Rough figures, taken from calculations and perturbed at random

Q: What does approximate r2SCAN give for Nᵢ migration in corundum Al₂O₃ (R-3c, #167) (3+ charge state) (remark: r2SCAN's barrier changed by +0.36 eV from the smaller supercell to the larger, so it may not be converged in the cell's size)?
A: The E_mig for 3D diffusion is 3.85 eV.

Task: estimate the approximate HSE06 result for vanadium migration by the interstitial mechanism in BN (F-43m) (zinc-blende, charge +2, unpaired electrons: 3) (remark: If the spin changes on the way, to 1 unpaired electrons, the barrier in r2SCAN could be as low as 1.42 eV; If the spin changes on the way, to 1 unpaired electrons, the barrier in HSE06 could be as low as 1.44 eV).
Answer: E_mig for 3D diffusion 1.95 eV

Q: What does approximate r2SCAN give for Bᵢ migration in zincblende ZnSe (F-43m, #216) (1+ charge state)?
A: The E_mig for 3D diffusion is 0.12 eV.

Task: estimate the approximate r2SCAN result for interstitial vanadium diffusion in bixbyite Y₂O₃ (Ia-3, #206) (2+ charge state, unpaired electrons: 3).
Answer: E_mig for 3D diffusion 2.71 eV